Machine-learning estimates, not calculations

surrogate hybrid DFT (HSE06) predicts that the (La(Ga)–Y(Ga)) defect complex in hexagonal GaN has a binding energy Eb for neutral defects (energy released on pairing) of -0.05 eV.

ML-predicted hybrid DFT (HSE06) gives the (Cu(i)–O(i)) defect complex in corundum (Al2O3) (remark: shallow levels aren't counted) a (2+/3+) triple donor level above the valence band of 0.79 eV.

estimated hybrid DFT (HSE06) gives the (Si(C)–Sn(Si)) defect complex in 4H-SiC (remark: shallow levels aren't counted) a (0/+) donor level above the valence band of 0.58 eV.

ML-estimated hybrid DFT (HSE06) predicts that the (Ge(In)–Fe(i)) defect complex in cubic In2O3 has a binding energy Eb for Ge(In)• + Fe(i)× ⇌ (Ge(In)–Fe(i))• (energy released on pairing) of 0.21 eV.

surrogate hybrid DFT (HSE06) predicts that the (Cl(Se)–Mn(i)) defect complex in 2H-WSe2 has a binding energy Eb for Cl(Se)× + Mn(i)× ⇌ (Cl(Se)–Mn(i))× (energy released on pairing) of 0.7 eV.

ML-predicted hybrid DFT (HSE06) predicts that the (Be(Ga)–Sn(In)) defect complex in InGaZnO4 (space group P2/m) (ordered arrangement of the alloy atoms) has a binding energy Eb for neutral defects (energy released on pairing) of 2.52 eV.

surrogate hybrid DFT (HSE06) gives the (F(i)–O(i)) defect complex in monoclinic ZrO2 a binding energy Eb for F(i)× + O(i)• ⇌ (F(i)–O(i))• (energy released on pairing) of 1.04 eV.

estimated hybrid DFT (HSE06) gives the (C(Si)–P(Si)) defect complex in zircon-type ZrSiO4 (remark: shallow levels aren't counted) a (3-/-) transition level above the valence band of 6.09 eV.